These notes report only estimates from a machine-learned model of what the named methods would give, not calculations or measurements. Some random noise has been added.

For reference, the ML-HSE06 hybrid DFT binding energy of the complex (neutral defects, energy released on pairing) for C at a substitutional site paired with H at a substitutional site in diamond-cubic germanium is about 0.4 eV.
At the ML-HSE06 hybrid DFT level, the binding energy of the added interstitial for a complex of one vacancy and one Ga on adjoining lattice sites in Ge after capturing an extra ruthenium atom between lattice sites (remark: all defects neutral) is 3.69 eV.
The table lists the ML-HSE06 hybrid DFT total cluster binding energy for a cluster of one Al and one P substituted next to a vacancy in diamond-cubic Ge (Fd-3m, cubic) (remark: all defects neutral) as 2.4 eV.
The ML-HSE06 hybrid DFT value of the vacancy-dopant cluster binding energy (amount by which the neutral cluster lies below all its isolated neutral parts) for the vacancy-dopant cluster P3MgV in diamond-cubic Ge is 6.23 eV.
Method: ML-HSE06 hybrid DFT; property: interstitial detachment energy (cost of moving the added interstitial far from the cluster, all species neutral); structure: a vacancy whose nearest neighbours include three S in Si with a single aluminum interstitial attached; value: about 2.5 eV.
For reference, the ML-HSE06 hybrid DFT binding energy (positive if they attract) (between neutral defects) for the As_Si-S_i associate in diamond cubic silicon (No. 227) is about 0.31 eV.
Within ML-HSE06 hybrid DFT, the binding energy of the complex (neutral pair from neutral constituents, positive if bound) for a defect pair of a substitutional platinum impurity and the lithium interstitial in diamond cubic elemental silicon comes to about 1.7 eV.
Based on ML-HSE06 hybrid DFT, the pair binding energy for neutral defects (positive = bound) for the F–Cu complex (F_i–Cu_Ge) in zincblende Si0.5Ge0.5 (ordered alloy phase) is estimated at 1.6 eV.
ML-HSE06 hybrid DFT pairing energy for neutral pair from neutral constituents (> 0 is attractive) for Cd on Si's site next to Na on Ge's site in zinc-blende SiGe (F-43m, an ordered alloy): 1.7 eV.
ML-HSE06 hybrid DFT | a complex of a manganese interstitial defect and molybdenum at a substitutional site (Mn_i–Mo_Ge) in diamond-cubic germanium | binding energy (positive if they attract) (between neutral defects) | 2.0 eV
For a single molybdenum interstitial added to a vacancy with three Sn on neighbouring lattice sites in Ge (germanium), the attachment energy (one extra neutral interstitial joining a neutral cluster, positive if bound) expected from ML-HSE06 hybrid DFT is 2.1 eV.
Here the complex binding energy for neutral defects (positive if bound) for B on Si's site next to interstitial Co in zinc-blende SiGe (F-43m, an ordered alloy) is given by ML-HSE06 hybrid DFT as about 1.2 eV.
In this work, the binding energy (positive if they attract) (between neutral defects) for the complex formed by iron in an interstitial position and sulfur in an interstitial position in zinc-blende SiGe (modeled as an ordered alloy) at the ML-HSE06 hybrid DFT level is about 1.39 eV.
For reference, the ML-HSE06 hybrid DFT pair binding energy (> 0 is attractive) for neutral defects for a Nb–F defect pair (Nb_Ge–F_i) in zinc-blende Si0.5Ge0.5 (ordered mixed crystal) is 1.8 eV.
Within the ML-HSE06 hybrid DFT approximation, the binding energy for neutral defects (energy released on pairing) for the $\mathrm{W_{Ge}}$–$\mathrm{Cl_{i}}$ center in diamond-cubic Ge takes the value about 1.01 eV.
The ML-HSE06 hybrid DFT value of the association energy (neutral defects, positive = bound) for a nearest-neighbor Si_Ge–Cr_Ge pair in Ge is 0.0 eV.
